Surrogate-model predictions

Calculations on YScO3(100) covered by TlCl(110) with estimated r2SCAN+rVV10 yield a W_sep of 0.9 J m⁻².
Calculations on PrB6(111) covered by TiN(100) with estimated r2SCAN+rVV10 yield a W_sep of 1.2 J m⁻².
With estimated r2SCAN+rVV10, we obtain for Ir2P(110) covered by Ni(110) a W_sep of 3.8 J m⁻².
Calculations on P63/mmc Mg(10-10) on Fm-3m Ir(110) with estimated r2SCAN+rVV10 yield a W_sep of 4.2 J m⁻².
With estimated r2SCAN+rVV10, we obtain for SrCN2(11-20) covered by Co2Si(100) (remark: this method failed a lab check: work of separation) a W_sep of 1.3 J m⁻².
With estimated r2SCAN+rVV10, we obtain for Zr(0001) on LiGaO2(100) (β-NaFeO2 structure) (remark: this method failed a lab check: a work of adhesion's change between two substrates) a W_sep of 2.8 J m⁻².
With estimated r2SCAN+rVV10, we obtain for Pm-3n W(111) on Cmce Ga(111) a W_sep of 4.2 J m⁻².
With estimated r2SCAN+rVV10, we obtain for SrZn2P2(0001) covered by Nd2O2S(0001) a W_sep of 1.6 J m⁻².